Within ML-HSE06 on a learned potential's paths, Ca interstitial migration in Ca3GeO (Imma) (ion charge: 2, path: the easiest) is found to have a migration barrier of 0.21 eV.